Surrogate-model predictions for real and hypothetical materials

Compound	Space group	System	Method	Defect formation enthalpy ΔHf [eV]
rhombohedral Cu₂₁Zn₁₂Nb₂BeSc₄	R3m	neutral copper vacancy, Cu-rich	ML-r2SCAN	0.62